| Crystal | Space group | Method | Unscreened Drude plasma frequency ħω_p [eV] |
|---|---|---|---|
| CaPt4Bi12 | Im-3 | ML-r2SCAN+rVV10 | 3.59 |
| YScB2Pd4Ru2 | P4/mmm | ML-DFT (r2SCAN) | 3.15 |